Please note that all values here are machine-learned estimates of the indicated method's results, not actual calculations or measurements. Some random noise has been added.

Using ML-hybrid DFT (HSE06), we find that the binding energy E$_b$ for neutral defects (isolated defects minus complex) for H on Sb's site next to interstitial S in zinc-blende GaSb (F-43m) is 3.2 eV.
In ML-r2SCAN+rVV10, the interfacial work of separation (both surfaces relaxed, impurity retained by the one that binds it more strongly) associated with the barium(110)/magnesium silicon nitride (100) boundary decorated with an amount of Al equivalent to 0.67 ML (remark: this method failed its lab check) is about 1.3 J/m2.
For Au at an interstitial site neighboring Hf at an interstitial site (Au_i–Hf_i) in α-quartz germanium dioxide (P3_121), the E_bind for neutral pair from neutral constituents (energy released on pairing) at the ML-hybrid DFT (HSE06) level of theory is 0.8 eV.
Density functional theory with ML-r2SCAN+rVV10 puts the relaxed work of adhesion for a film of silver(001) on tetragonal zirconia-type zirconia(001) with 12.4 atoms/nm² of F at the interface (remark: this method failed a lab check: a work of adhesion's change between two substrates) at 1.47 J/m2.
Q: What is the ML-DFT (r2SCAN) segregation energy per atom (most stable interface position minus a position inside the semiconductor) for an interstitial W atom at the interface between Hf2Cu (relaxed from COD 1524980) and silicon(110) (remark: an idealized interface)? A: -3.2 eV.
The predicted work of separation for tantalum(110) bonded to tetragonal zirconia-type hafnium oxide (101) with 5.9 atoms of H per square nanometre in between (remark: this method failed a lab check: a work of adhesion's change between two substrates), using ML-r2SCAN+rVV10, is 1.49 J/m2.
For the dopant segregation energy (positive if the dopant prefers the semiconductor interior to every interface site) for As occupying one Si site at the silicon(110) face beneath a layer of YZn3 (remark: an idealized interface), the ML-DFT (r2SCAN) value is about -1.2 eV.
Applied to a film of gold(111) on strontium molybdate (001) with B at 12.9 atoms per nm² at the interface (remark: this method failed a lab check: a work of adhesion's change between two substrates), ML-r2SCAN+rVV10 gives the interfacial work of separation (both surfaces relaxed, impurity retained by the one that binds it more strongly) as 0.97 J/m2.
The value we adopt for the ML-hybrid DFT (HSE06) pairing energy (positive = bound) for neutral defects of the Te_Se–Mo_i center in zinc blende ZnSe (F-43m, No. 216) is 0.8 eV.
